{"compound": "SiGe(110) contacted by C₄₉-TiSi₂", "method": "ML-r2SCAN with HSE06 band edges", "remark": "this method failed a lab check", "electron barrier [eV]": 0.64}
{"compound": "P4̄m2 Ga₂AsP(100) [zincblende (110)]/Pm3̄m Ti₃InN(110) interface", "method": "ML-r2SCAN+rVV10", "remark": "this method failed a lab check", "work of separation [J/m²]": 3.09}
{"compound": "amorphous La₂₅.₁Hf₉.₉Ga₃O₆₂", "method": "ML-r2SCAN+rVV10", "remark": "a learned potential made the glass", "density [g/cm³]": 6.94}
{"compound": "amorphous Sn₂₅.₅Si₅.₅Zn₃.₄O₆₅.₅", "method": "ML-r²SCAN", "remark": "a learned potential made the glass", "static dielectric constant": 12.9}